Estimated by a model fitted to DFT

{"compound": "CuInS2(110) grown on NaHoS2(10-14)", "method": "ML-r2SCAN+rVV10", "ideal work of separation [J/m²]": 0.7}
{"compound": "cubic HfO2(111) grown on Bi2Te2Se(0001)", "method": "ML-r2SCAN+rVV10", "ideal work of separation [J/m²]": 0.3}
{"compound": "Pm-3m TiRu(110) on P42/mnm V8N(100)", "method": "ML-r2SCAN+rVV10", "ideal work of separation [J/m²]": 6}
{"compound": "interface between La(111) and α-MoB-structured MoB(110)", "method": "ML-r2SCAN+rVV10", "remark": "this method has passed no lab check, and failed one on pairs that react", "ideal work of separation [J/m²]": 3.1}
{"compound": "fcc Co(110) grown on KAgO(110)", "method": "ML-r2SCAN+rVV10", "remark": "this method failed a lab check: work of separation", "ideal work of separation [J/m²]": 1.4}
{"compound": "I4/mmm TiAl3(101) on Cmcm ZrSi(010)", "method": "ML-r2SCAN+rVV10", "ideal work of separation [J/m²]": 2.9}
{"compound": "Pm-3m TlCl(110) on I-42m Cu2CdSnS4(001)", "method": "ML-r2SCAN+rVV10", "ideal work of separation [J/m²]": 0.5}
{"compound": "LaMg3(111) grown on WTe2(001)", "method": "ML-r2SCAN+rVV10", "ideal work of separation [J/m²]": 1.2}
{"compound": "Cc Cu2SiSe3(010) on Fd-3m La2Hf2O7(110)", "method": "ML-r2SCAN+rVV10", "ideal work of separation [J/m²]": 1}
{"compound": "LaZn(110) grown on InSb(110)", "method": "ML-r2SCAN+rVV10", "remark": "this method failed a lab check: work of separation", "ideal work of separation [J/m²]": 1.5}
{"compound": "P42/mnm IrO2(100) on Pm-3m BaMoO3(110)", "method": "ML-r2SCAN+rVV10", "ideal work of separation [J/m²]": 2.6}
{"compound": "AlP(111)B grown on YOF(01-12)", "method": "ML-r2SCAN+rVV10", "ideal work of separation [J/m²]": 0.8}
{"compound": "FeAl6(100) grown on TiO2(110) (P42/mnm)", "method": "ML-r2SCAN+rVV10", "remark": "this method failed a lab check: work of separation", "ideal work of separation [J/m²]": 1.5}
{"compound": "Zn(0001) grown on ZnCN2(110)", "method": "ML-r2SCAN+rVV10", "remark": "this method failed a lab check: work of separation", "ideal work of separation [J/m²]": 0.4}
{"compound": "Nb4AlC3(0001) grown on Pb(100)", "method": "ML-r2SCAN+rVV10", "ideal work of separation [J/m²]": 2.3}
{"compound": "interface between Sc(0001) and CrB-structured YSi(010)", "method": "ML-r2SCAN+rVV10", "remark": "this method has passed no lab check, and failed one on pairs that react", "ideal work of separation [J/m²]": 2}
{"compound": "Fd-3m Si(111) on F-43m BeTe(111)B", "method": "ML-r2SCAN+rVV10", "ideal work of separation [J/m²]": 0.9}
{"compound": "As2Te3(100) grown on KAlF4(102)", "method": "ML-r2SCAN+rVV10", "ideal work of separation [J/m²]": 0.2}
{"compound": "P-31m CaSb2O6(10-12) on P42/nmc ZrO2(001)", "method": "ML-r2SCAN+rVV10", "ideal work of separation [J/m²]": 1.7}
{"compound": "Nb3Te4(10-10) grown on HfB2(11-20)", "method": "ML-r2SCAN+rVV10", "ideal work of separation [J/m²]": 2.7}
{"compound": "interface between TiN(001) and B-terminated aluminium diboride-structured NbB2(0001)", "method": "ML-r2SCAN+rVV10", "remark": "this method has passed no lab check, and failed one on pairs that react", "ideal work of separation [J/m²]": 2.1}
{"compound": "interface between La(111) and B-terminated aluminium diboride-structured HfB2(0001)", "method": "ML-r2SCAN+rVV10", "remark": "this method has passed no lab check, and failed one on pairs that react", "ideal work of separation [J/m²]": 4.7}
{"compound": "Fm-3m HfC(100) on R-3 SbI3(10-11)", "method": "ML-r2SCAN+rVV10", "remark": "this method failed a lab check: work of separation", "ideal work of separation [J/m²]": 0.6}
{"compound": "I4/mmm Ba2ZnN2(101) on R-3m RbLuS2(0001)", "method": "ML-r2SCAN+rVV10", "ideal work of separation [J/m²]": 0.9}